Task: estimate the ML-r²SCAN+rVV10 result for ScY2Cs3S6 (C2/m, no. 12) (calculated at 300 K).
Answer: κL (isotopically pure) 2.71 W/(m·K)

Q: What does ML-r²SCAN+rVV10 give for GeSbSe4 (P-1, no. 2) (temperature: 300)?
A: The r2SCAN-BTE orientationally averaged lattice thermal conductivity at 300 K in the isotopically pure limit is 0.72 W/(m·K).

Q: What does ML-DFT-r2SCAN give for Cr3RbO5 (C2/m, no. 12)?
A: The r2SCAN-BTE orientationally averaged lattice thermal conductivity at 300 K in the isotopically pure limit is 15.7 W/(m·K).

Task: estimate the ML-r²SCAN+rVV10 result for Zn4Te3Se (P-43m, no. 215).
Answer: r2SCAN-BTE orientationally averaged lattice thermal conductivity at 300 K in the isotopically pure limit 13.4 W/(m·K)

Q: What does ML-r²SCAN+rVV10 give for K4SiSe4 (Cmc2_1, no. 36) (temperature: 300)?
A: The r2SCAN-BTE orientationally averaged lattice thermal conductivity at 300 K in the isotopically pure limit is 0.51 W/(m·K).

Q: What does ML-DFT-r2SCAN give for ZrCdLiF7 (Pnma, no. 62) (calculated at 300 K)?
A: The κL (isotopically pure) is 1.69 W/(m·K).

Task: estimate the ML-r²SCAN+rVV10 result for Cd7HfTe16 (P-1, no. 2).
Answer: r2SCAN-BTE orientationally averaged lattice thermal conductivity at 300 K in the isotopically pure limit 0.67 W/(m·K)

Q: What does ML-r²SCAN+U give for MnMgAg2O4 (P-1, no. 2) (calculated at 300 K)?
A: The κL (isotopically pure) is 21.3 W/(m·K).

Q: What does ML-r²SCAN+rVV10 give for Cd7Mg2P4O19 (P2_1, no. 4) (calculated at 300 K)?
A: The κL (isotopically pure) is 1.31 W/(m·K).

Task: estimate the ML-r²SCAN+rVV10 result for MnGe2Se3 (P3m1) (at 300 K).
Answer: κL (isotopically pure) 2.44 W/(m·K)

Q: What does ML-DFT-r2SCAN give for ReNa5O6 (C2/m, no. 12) (calculated at 300 K)?
A: The κL (isotopically pure) is 2.83 W/(m·K).

Q: What does ML-r²SCAN+rVV10 give for Ge12Se4S5O15 (P31m) (temperature: 300)?
A: The r2SCAN-BTE orientationally averaged lattice thermal conductivity at 300 K in the isotopically pure limit is 5.1 W/(m·K).

Q: What does ML-DFT-r2SCAN give for Mn7Cl2F12 (P-6, no. 174) (calculated at 300 K)?
A: The κL (isotopically pure) is 2.13 W/(m·K).

Q: What does ML-r²SCAN+U+rVV10 give for CoCaF5 (C2/c, no. 15) (calculated at 300 K)?
A: The κL (isotopically pure) is 2.42 W/(m·K).

Q: What does ML-DFT-r2SCAN give for CuIn3Zn8Al4Se16 (Cm, no. 8) (temperature: 300)?
A: The r2SCAN-BTE orientationally averaged lattice thermal conductivity at 300 K in the isotopically pure limit is 2.07 W/(m·K).

Q: What does ML-r²SCAN+rVV10 give for CuTb2KSe4 (Cmcm, no. 63) (temperature: 300)?
A: The r2SCAN-BTE orientationally averaged lattice thermal conductivity at 300 K in the isotopically pure limit is 2.26 W/(m·K).

Task: estimate the ML-DFT-r2SCAN result for Fe3Cd2MgN3O3 (Pna2_1, no. 33) (calculated at 300 K).
Answer: κL (isotopically pure) 8.1 W/(m·K)

Q: What does ML-r²SCAN+rVV10 give for Mo6ThSe2S6 (P-1, no. 2)?
A: The r2SCAN-BTE orientationally averaged lattice thermal conductivity at 300 K in the isotopically pure limit is 3.17 W/(m·K).

Q: What does ML-DFT-r2SCAN give for Al31ScSi15GeSe16 (I-4, no. 82)?
A: The r2SCAN-BTE orientationally averaged lattice thermal conductivity at 300 K in the isotopically pure limit is 12.4 W/(m·K).

Task: estimate the ML-r²SCAN+rVV10 result for MoZnO2S2 (P3m1, no. 156) (temperature: 300).
Answer: r2SCAN-BTE orientationally averaged lattice thermal conductivity at 300 K in the isotopically pure limit 16.8 W/(m·K)

Task: estimate the ML-DFT-r2SCAN result for Ti8CaSr7O24 (Pm-3m, no. 221) (calculated at 300 K).
Answer: κL (isotopically pure) 4.0 W/(m·K)

Q: What does ML-DFT-r2SCAN give for Cr2ScNa3S6 (C2/m, no. 12) (calculated at 300 K)?
A: The κL (isotopically pure) is 4.9 W/(m·K).

Task: estimate the ML-r²SCAN+rVV10 result for HfY2S5 (Pnma, no. 62) (temperature: 300).
Answer: r2SCAN-BTE orientationally averaged lattice thermal conductivity at 300 K in the isotopically pure limit 3.7 W/(m·K)

Q: What does ML-DFT-r2SCAN give for Ti6O13H2 (C2/m, no. 12) (calculated at 300 K)?
A: The κL (isotopically pure) is 5.2 W/(m·K).